Properties predicted by machine learning for materials that may not exist:

## monoclinic Au1 Bi1 Pb2 S4 [Cm]
ML-DD-r2SCANH with spin-orbit coupling results
predicted band gap: 1.1 eV